Neural-network predictions for known or invented materials (not first-principles results):

Q: What does ML-r2SCAN give for YIn3Bi4Pd3 in I-42m?
A: The stiffness coefficient c44 is 22.6 GPa.

Task: estimate the ML-r2SCAN result for Cu3PdSb4Sr2 in #115.
Answer: stiffness coefficient c44 22.3 GPa